Rough figures, taken from calculations and perturbed at random

approximate r2SCAN predicts that C migration by the interstitial mechanism in BN (P63/mmc) (hexagonal, charge -2) has a migration barrier (within the (0 0 1) plane) of 0.91 eV.
approximate HSE06 predicts that N migration by the interstitial mechanism in HfO2 (P21/c) (monoclinic, charge +3) has a kinetic barrier to long-range diffusion (within the (1 0 0) plane) of 1.53 eV.